Wherever a method is named below, the value is a machine-learned estimate of what it would give, not a calculation or measurement. Some random noise has been added.

Here the pair dissociation energy (energy needed to split the neutral pair into isolated neutral defects) for a defect pair in monolayer WS2 with a vacant W site next to an added Na atom on top of the layer is given by ML-estimated HSE as 2.2 eV.
The pairing energy (neutral defects, positive if bound) obtained with ML-estimated HSE for a vacancy of O next to interstitial Pt in monoclinic ZrO2 (P21/c) is 2.8 eV.
For the complex formed by an O vacancy and Nb on the Al site in corundum (Al2O3), the binding energy of the complex (energy cost of separating the pair) for neutral pair from neutral constituents expected from ML-estimated HSE is 1.8 eV.
Entry for the Al_Cd–Sb_Cd pair in zincblende cadmium(II) telluride (F-43m, cubic): ML-estimated HSE binding energy for neutral pair from neutral constituents (energy cost of separating the pair) = 0.3 eV.
The ML-estimated HSE result for the binding energy for neutral defects (positive means attraction) of the complex formed by a chromium interstitial and a chlorine-for-oxygen substitution in bixbyite diindium trioxide is -0.84 eV.
For the binding energy Eb (neutral pair from neutral constituents, positive if bound) of the complex formed by the carbon interstitial and the niobium interstitial in zinc blende ZnTe, ML-estimated HSE yields 4.1 eV.
Method: ML-estimated HSE; property: Eb (neutral defects, positive if bound); structure: Sb on Si's site next to interstitial Al in 3C-SiC (F-43m); value: -0.2 eV.
Applied to the Nb_Zr–Hf_Zr pair in monoclinic ZrO2 (P21/c, no. 14), ML-estimated HSE gives the binding energy Eb for neutral defects (isolated defects minus complex) as 0.3 eV.
Checked the ML-estimated HSE association energy for neutral defects (positive means attraction) for Cr$_{\mathrm{C}}$–Si$_{\mathrm{C}}$ in cubic diamond (C) and got about -0.6 eV.
With ML-estimated HSE, the pair binding energy (neutral pair from neutral constituents, energy released on pairing) for N on P's site next to interstitial Pd in zinc-blende GaP (F-43m) is 0.69 eV.
Note that the ML-estimated HSE E_bind (neutral pair from neutral constituents, positive = bound) for a pair made of a titanium-site vacancy and a manganese-on-titanium substitution in anatase TiO2 (I41/amd) is about 1.6 eV.
The ML-estimated HSE data give the pair binding energy (neutral pair from neutral constituents, positive means attraction) for the complex formed by a fluorine dopant on an oxygen site and tungsten at an interstitial site in cassiterite (SnO2) as -0.67 eV.
Going by ML-estimated HSE, the binding energy (positive if they attract) (between neutral defects) for the calcium-tungsten pair (Ca_Al–W_Al) in θ-Al2O3 should be 1.7 eV.
The ML-estimated HSE number for the binding energy (positive if they attract) (between neutral defects) of the complex formed by a vacant aluminum site and a substitutional titanium impurity at the aluminum site in AlAs is 2.1 eV.
